Surrogate-model predictions

film of PaIr3(110) on Cd(10-11)
functional: ML-r2SCAN+rVV10
work of separation: 3.2 J/m²

Zr(0001)/RuO2(110) stack
functional: ML-r2SCAN+rVV10
remark: this method has passed no lab check, and failed one on pairs that react
work of separation: 6.3 J/m²

film of Pd2Si(10-10) on TiSi2(001) (Cmcm)
functional: ML-r2SCAN+rVV10
work of separation: 3.1 J/m²

Pbam Ru5Si3(010) on P-3m1 MgAl2C2(10-11)
functional: ML-r2SCAN+rVV10
remark: this method failed a lab check: work of separation
work of separation: 2.6 J/m²

film of ThNi2(10-10) on Fe3Al2Si4(001)
functional: ML-r2SCAN+rVV10
work of separation: 4.4 J/m²

P-3m1 TiSe2(0001) on P63/mmc WB2(10-12)
functional: ML-r2SCAN+rVV10
work of separation: 1.1 J/m²

film of YbIn(110) on ScAuSn(110)
functional: ML-r2SCAN+rVV10
remark: this method failed a lab check: work of separation
work of separation: 2.3 J/m²

film of Hf2Si(101) on CuTe(001)
functional: ML-r2SCAN+rVV10
work of separation: 1.5 J/m²

Immm V3B4(110) on Fm-3m SrSe(100)
functional: ML-r2SCAN+rVV10
remark: this method failed a lab check: work of separation
work of separation: 1 J/m²

film of SrPd5(0001) on Pb(100)
functional: ML-r2SCAN+rVV10
work of separation: 2.6 J/m²

film of Ba5Ta4O15(0001) on CrCl3(0001)
functional: ML-r2SCAN+rVV10
work of separation: 0.3 J/m²

film of cubic NbN(100) on PrOI(001)
functional: ML-r2SCAN+rVV10
remark: this method failed a lab check: work of separation
work of separation: 0.4 J/m²

film of Re(0001) on Cr2O3(01-12)
functional: ML-r2SCAN+rVV10
remark: this method failed a lab check: work of separation
work of separation: 2.5 J/m²